# Neural-network predictions for known or invented materials (not first-principles results)

TlScO$_{3}$ (#149) was studied in ML-r2SCAN, where its magnetic moment per atom equals 0.000 Bohr magnetons per atom.
KRbO (#12) was studied in ML-r2SCAN, where its electronic polarizability equals 6.58 Å³ per formula unit.